Estimated by a model fitted to DFT

[surrogate r2SCAN+rVV10] tungsten carbide (10-11) on a Zr5Al3C(10-10) substrate: work of separation = 4 J/m²
[surrogate r2SCAN+rVV10] magnesium tetraboride (001) on a strontium sulfide (100) substrate: work of separation = 0.9 J/m²
[surrogate r2SCAN+rVV10] P4/mbm Nb3Si2(100) on I4/mmm Ba2ZrS4(001) (remark: this method failed a lab check: work of separation): work of separation = 1.8 J/m²
[surrogate r2SCAN+rVV10] Nb3Te4(10-10) on a rubidium iodide (110) substrate (remark: this method failed a lab check: work of separation): work of separation = 0.5 J/m²